Values estimated by a neural network:

According to ML-r²SCAN, Br in the Ti matrix (T = 700 K) has a grain boundary segregation free energy of -0.53 eV.
According to ML-r²SCAN, Hg in the Ag matrix (T = 550 K) has a grain boundary segregation free energy of -0.14 eV.
According to ML-r²SCAN, In in the Ti matrix (T = 450 K) has a grain boundary segregation free energy of -0.24 eV.
At the ML-r²SCAN level, Pb in the Ti matrix (T = 550 K) shows a grain boundary segregation free energy of -0.35 eV.